Estimates for ideal, clean interfaces

We ran ML-estimated r2SCAN+rVV10 on Sn(100) on top of Sr-terminated SrHfO3(101) (remark: this method failed a lab check: a work of adhesion's change between two substrates) and found that its W_sep is 0.8 J/m².

When the Fm-3m Rh(111)/I41/a SrWO4(001) interface is calculated with ML-estimated r2SCAN+rVV10 (remark: this method failed a lab check: work of separation), the W_sep is 0.9 J/m².

We ran ML-estimated r2SCAN+rVV10 on the P6/mmm YB2(11-20)/Cmcm YSi(001) interface and found that its W_sep is 2.2 J/m².

When the I41/amd Sn(100)/Pm-3m PaIr3(111) interface is calculated with ML-estimated r2SCAN+rVV10, the W_sep is 2.9 J/m².

We ran ML-estimated r2SCAN+rVV10 on the P6322 Ni3N(0001)/Cmcm HfTe5(010) interface and found that its W_sep is 1.4 J/m².

We ran ML-estimated r2SCAN+rVV10 on the Fm-3m ScS(100)/Fddd TiSi2(111) interface and found that its W_sep is 1.1 J/m².

We ran ML-estimated r2SCAN+rVV10 on the P-3m1 SiTe2(0001)/Fddd TiGe2(010) interface and found that its W_sep is 1.1 J/m².

When Fm-3m LiBr(100) on I4/mmm Ba2ZrS4(001) is calculated with ML-estimated r2SCAN+rVV10, the W_sep is 0.4 J/m².